# Predictions of a model fitted to DFT for known or invented materials (not first-principles results)

Calculations on a (121)-oriented surface of CuMoO$_4$ in I-4, #82 with ML-r²SCAN+U yield an ionisation energy of 8.03 eV.
Calculations on a (103)-oriented surface of PbSr(O$_2$)$_2$ in P-1, #2 with ML-r²SCAN yield an ionisation energy of 5.64 eV.
Calculations on a (110)-oriented surface of CdIn$_2$GeN$_4$ in I-42m, #121 with ML-r²SCAN yield an ionisation energy of 5.46 eV.
With ML-r²SCAN, we obtain for a (101)-oriented surface of HgAgF$_2$ in Pnma, #62 an ionisation energy of 6.13 eV.
With ML-r²SCAN+rVV10, we obtain for a (1-10)-oriented surface of ordered K$_{0.5}$Na$_{0.5}$P$_3$ in P1, #1 an ionisation energy of 3.98 eV.
Calculations on a (110)-oriented surface of Li$_2$CaI$_4$ in Cmmm, #65 with ML-r²SCAN+rVV10 yield an ionisation energy of 6.46 eV.
With ML-r²SCAN, we obtain for a (001)-oriented surface of AgIn$_3$As$_2$S$_2$ in P-4m2, #115 an ionisation energy of 5.83 eV.
With ML-r²SCAN+rVV10, we obtain for the (21-1) surface of La3YTe6 in P21/c an ionisation energy of 5.21 eV.
With ML-r²SCAN, we obtain for a (11-1)-oriented surface of AlHfO$_4$ in P2$_1$/c, #14 an ionisation energy of 6.94 eV.
Calculations on a (100)-oriented surface of ordered Rb$_{0.875}$Na$_{0.125}$Ge in Pa-3, #205 with ML-r²SCAN yield an ionisation energy of 2.39 eV.
With ML-r²SCAN, we obtain for the (101) surface of KMgBi in P4/nmm an ionisation energy of 2.92 eV.
With ML-r²SCAN+rVV10, we obtain for the (012) surface of KLi2(OH)3 in P21/m an ionisation energy of 4.59 eV.